Machine-learning estimates, not calculations

zinc-blende GaAs, Li_Ga-Si_Ga pair by ML-HSE06 => binding energy (positive if they attract) (Fermi level at the valence band's top) 0.34 eV
cubic Y2O3, Ba_Y substitutional defect paired with the O monovacancy at nearest-neighbour distance by ML-predicted HSE06 => pair binding energy at total charge 0 0.71 eV
monoclinic HfO2, scandium on the hafnium site paired with a tantalum atom occupying a hafnium site by ML-HSE06 => binding energy evaluated at the host's own trapped hole's level -0.09 eV
α-Al2O3, C at an Al site next to a Se atom occupying an O site by estimated HSE06 => pair binding energy at total charge -3 1.9 eV
hexagonal GaN, complex of a single Te atom replacing N and a single As atom replacing N at nearest-neighbour separation by ML-estimated HSE06 => binding energy of the complex formed via As_N(+1) + Te_N(+1) → As_N–Te_N(+2) 0.21 eV
β-Ga2O3, Al on Ga's site next to interstitial Cr by estimated HSE06 => pair binding energy at total charge 0 0.02 eV
alpha-quartz SiO2 (space group P3221), P on Si's site next to Re on Si's site by ML-HSE06 => binding energy for all-neutral constituents 2.03 eV
4H-SiC, one Cl atom in an interstitial position adjacent to one F atom in place of a host C atom by estimated HSE06 => binding energy (positive if they attract) (F_C(0) + Cl_i(+1) → F_C–Cl_i(+1)) 3.18 eV
silicon, one Cu atom in an interstitial position as a nearest neighbour of Se on the Si sublattice by ML-predicted HSE06 => binding energy for E_F pinned at the valence band's top -0.68 eV
2H-WSe2 (space group P63/mmc), Re on W's site next to Te on Se's site by ML-predicted HSE06 => charge-conserving binding energy for Re_W(0) + Te_Se(0) → Re_W–Te_Se(0) -0.03 eV
wurtzite ZnO, nearest-neighbor pair of a Zn_i interstitial and a Fe_i interstitial by ML-predicted HSE06 => energy gain upon Fe_i(0) + Zn_i(+2) + e⁻ → Fe_i–Zn_i(+1) 0.45 eV
zinc-blende GaP, substitutional Se on the P sublattice paired with Te substituting for P by ML-HSE06 => binding energy (attraction positive) for Se_P(+1) + Te_P(+1) → Se_P–Te_P(+2) -0.37 eV
cassiterite (stannic oxide), substitutional Mg impurity at the Sn site adjacent to an interstitial vanadium atom by ML-HSE06 => binding energy (positive if they attract) (Mg_Sn(-2) + vanadium_i(+3) → Mg_Sn–vanadium_i(+1)) 3.7 eV
C (space group Fd-3m), O on C's site next to interstitial Li by ML-HSE06 => binding energy (positive if they attract) (O_C(0) + Li_i(+1) → O_C–Li_i(+1)) 2.09 eV
In0.5Ga0.5As, with In and Ga in alternate (001) planes (the real alloy is mostly random), Si in place of one Ga atom next to Sr at a Ga site by ML-predicted HSE06 => defect-pair binding energy for Si_Ga(+1) + Sr_Ga(-1) → Si_Ga–Sr_Ga(0) 0.39 eV
monoclinic ZrO2, Al in place of one Zr atom next to a C interstitial by estimated HSE06 => neutral binding energy 3.72 eV